ML-r2SCAN gives AgMgGaTe3 (C2221) (remark: without LO-TO splitting) a top zone-centre optical mode of 265 cm^-1.

ML-r2SCAN gives Ti<sub>6</sub>C<sub>3</sub>N<sub>2</sub> (No. 12) (remark: without LO-TO splitting) a top zone-centre optical mode of 720 cm^-1.

ML-r2SCAN gives CuNb<sub>4</sub>S<sub>8</sub> (No. 139) (remark: without LO-TO splitting) a top zone-centre optical mode of 402 cm^-1.

ML-r2SCAN+U predicts that Sr5CdIr4O18 (C2) (remark: without LO-TO splitting) has a top zone-centre optical mode of 779 cm^-1.

ML-r2SCAN gives ScRhF<sub>6</sub> (No. 148) (remark: without LO-TO splitting) a top zone-centre optical mode of 626 cm^-1.

ML-r2SCAN predicts that S<sub>2</sub>O<sub>4</sub>(P<sub>2</sub>O<sub>7</sub>) (No. 4) (remark: without LO-TO splitting) has a top zone-centre optical mode of 1472 cm^-1.

ML-r2SCAN gives DyBS3 (Pna21) (remark: without LO-TO splitting) a top zone-centre optical mode of 880 cm^-1.

ML-r2SCAN+rVV10 predicts that Sr<sub>4</sub>TaCoSe<sub>6</sub>S (No. 29) (remark: without LO-TO splitting) has a top zone-centre optical mode of 365 cm^-1.

ML-r2SCAN predicts that Cd3Fe9Cl4O14 (Pmmm) (remark: without LO-TO splitting) has a top zone-centre optical mode of 717 cm^-1.

ML-r2SCAN+rVV10 gives K<sub>3</sub>La<sub>2</sub>AcTe<sub>6</sub> (No. 12) (remark: without LO-TO splitting) a top zone-centre optical mode of 144 cm^-1.

ML-r2SCAN predicts that LiMnUSe<sub>4</sub> (No. 74) (remark: without LO-TO splitting) has a top zone-centre optical mode of 283 cm^-1.

ML-r2SCAN gives Zn<sub>3</sub>(OH)<sub>2</sub>F<sub>4</sub> (No. 14) (remark: without LO-TO splitting) a top zone-centre optical mode of 3591 cm^-1.

ML-r2SCAN+rVV10 gives Pb(SCN)2·2H2O (Pnma) (remark: without LO-TO splitting) a top zone-centre optical mode of 3703 cm^-1.

ML-r2SCAN predicts that Ba<sub>2</sub>AgCuSe<sub>2</sub>F<sub>2</sub> (No. 115) (remark: without LO-TO splitting) has a top zone-centre optical mode of 259 cm^-1.

ML-r2SCAN gives AcVO<sub>4</sub> (No. 141) (remark: without LO-TO splitting) a top zone-centre optical mode of 878 cm^-1.

ML-r2SCAN+rVV10 predicts that MgAlSbS (No. 160) (remark: without LO-TO splitting) has a top zone-centre optical mode of 421 cm^-1.